crystal, functional, remark, result
single-layer WS2 covered by amorphous Pr2Hf2O7, ML-r²SCAN with hybrid band edges, a learned potential made the glass; this method failed a lab check; 4f levels left out, conduction-edge offset (Pr2Hf2O7 relative to WS2) 3.00 eV
GaN covered by amorphous Si2Pa2O9, ML-r²SCAN with hybrid band edges, a learned potential made the glass; this method failed a lab check, conduction-edge offset (Si2Pa2O9 relative to GaN) 1.99 eV
amorphous Ti0.9Al0.1O1.19N0.51 on GaN, ML-r²SCAN with hybrid band edges, a learned potential made the glass; this method failed a lab check, conduction-edge offset (Ti0.9Al0.1O1.19N0.51 relative to GaN) 0.16 eV
amorphous Hf2Y2O7 on AlGaAs2, ML-r²SCAN with hybrid band edges, a learned potential made the glass; this method failed a lab check, conduction-edge offset (Hf2Y2O7 relative to AlGaAs2) 1.33 eV